Calculated results with some random noise added

wurtzite GaN (P63mc), C on N's site next to Li on Ga's site by approximate hybrid DFT (HSE06) (remark: C_N–Li_Ga(+3) can rearrange into a lower defect; C_N–Li_Ga can rearrange into a lower defect; the host may rearrange around C_N(+3)) => binding energy (positive if they attract) (C_N(+3) + Li_Ga(0) → C_N–Li_Ga(+3)) 5.49 eV
monoclinic hafnia, Zr_Hf–F_O complex by approximate hybrid DFT (HSE06) => binding energy (positive if they attract) (F_O(+1) + Zr_Hf(0) → F_O–Zr_Hf(+1)) -0.17 eV